Estimates for ideal, clean interfaces

P63/mmc NiSb(10-10) on I-42d CaGeN2(001) | surrogate r2SCAN+rVV10 (remark: this method failed a lab check: work of separation) | work of separation 1.1 J/m²
Ru7B3(10-10)/In6S7(001) stack | surrogate r2SCAN+rVV10 (remark: this method failed a lab check: work of separation) | work of separation 2.1 J/m²
Pt3Sn(111) deposited on N-ended Ta2N(0001) | surrogate r2SCAN+rVV10 (remark: this method has passed no lab check, and failed one on pairs that react) | work of separation 2.3 J/m²
LaMg2(100)/ScGe(010) stack | surrogate r2SCAN+rVV10 | work of separation 1.5 J/m²